Machine-learning estimates, not calculations

We ran estimated r²SCAN+rVV10 on scandium diboride (10-11) with a diyttrium carbide (0001) overlayer and found that its work of separation is 2.4 J m⁻².